# Output of a DFT surrogate for real and hypothetical materials (not first-principles results)

[ML-HSE] Cs₅H₃I₂ (C2/m, No. 12): predicted Eg = 3.8 eV
[ML-r²SCAN] ScBe (Pm-3m), (310) surface: electron work function = 3.3 eV
[ML-r²SCAN] Pt₈Ge₃ (Pm-3m, No. 221): predicted Eg = 0.0 eV
[ML-r²SCAN] K2Ni9Ti3O16 (Cm): incompressibility = 149 GPa
[ML-r2SCAN+rVV10] Fm-3m Al(110) on Pm-3m NdB6(111) (remark: this method failed a lab check): ideal work of separation (W_sep) = 1.4 J/m2
[ML-r²SCAN] Zr₂SrSe₄ (Fd-3m, No. 227): incompressibility = 60 GPa
[ML-HSE06+SOC] junction between InAs and MgSe₁₋ₓTeₓ (x = 0.375) on In₀.₁₈₇₅Al₀.₈₁₂₅Sb(001) (remark: this method failed a lab check): conduction band discontinuity ΔEc (positive if higher in MgSe₀.₆₂₅Te₀.₃₇₅) = 1.6 eV
[ML-HSE] InSb₃O₆ (I-42m, No. 121): predicted Eg = 3.2 eV
[ML-r²SCAN] ZnCa₂P₂ (C2, No. 5): ε(0) = 18
[ML-HSE06+SOC] junction between InₓAl₁₋ₓP (x = 0.5625) and AlₓGa₁₋ₓAs (x = 0.75) on MgS₀.₅Se₀.₅(110) (remark: this method failed a lab check): valence band discontinuity ΔEv (positive if higher in In₀.₅₆₂₅Al₀.₄₃₇₅P) = -0.3 eV
[ML-r2SCAN+rVV10] Y₂Sr₉Te₆ (Cmc2₁, No. 36), neutral point defect Vac_{Te}, Te-rich chemical potentials: formation enthalpy = 4.5 eV
[ML-r²SCAN] crystalline Ti₃Zn electrode on a-HfSiO₄ (remark: a learned potential made the glass): rigid work of separation = 3.0 J/m2
[ML-r2SCAN+rVV10 with HSE06 band edges] As2CdSiTe4 (I-42m), As vacancy (remark: further charges may be stable): (-1/0) defect level above the top of the valence band = 0.2 eV
[ML-r2SCAN+rVV10] PtS₂ monolayer/1T-TaSe₂ interface: unrelaxed W_sep = 0.3 J/m2
[ML-HSE] BaHoNiS3 (Cmcm): electronic part of the relative permittivity (εel) = 6.1
[ML-r2SCAN+U] CoCsRbO₃ (P2₁/m, No. 11): predicted Eg = 1.5 eV
[ML-r²SCAN] (001) Ru₄Th₃Ac surface (Pm, No. 6): electron work function = 2.6 eV
[ML-r2SCAN+rVV10] non-crystalline Zr₀.₆₈Ta₀.₂₉Pb₀.₀₃Ox (remark: a learned potential made the glass): energy of formation ΔEf = -3.4 eV/atom
[ML-r²SCAN] CaMnCo5Ag2Ir (Pmm2): predicted Eg = 0.0 eV
[ML-r²SCAN] Tl12Te6Se3ICl2 (R3m): predicted Eg = 0.0 eV
[ML-r2SCAN+rVV10 with HSE06 band edges] Al₂SiTe (I-42d, No. 122), point defect N_{Te} (remark: further charges may be stable): (-1/0) defect level above the top of the valence band = 0.0 eV
[ML-r²SCAN] Zn₂FeTc₅ (Amm2, No. 38): G = 93 GPa
[ML-r²SCAN] Bi₃Hf electrode on a-SiO₂ (remark: a learned potential made the glass; this method failed a lab check): effective workfunction Φ_eff = 4.1 eV
[ML-HSE06+SOC] junction between In₀.₂₅Ga₀.₇₅As₀.₁₈₇₅Sb₀.₈₁₂₅ and In₀.₅Al₀.₅As₀.₅Sb₀.₅ on In₀.₇₅Al₀.₂₅Sb(001) (remark: this method failed a lab check): conduction band discontinuity ΔEc (positive if higher in In₀.₅Al₀.₅As₀.₅Sb₀.₅) = 0.4 eV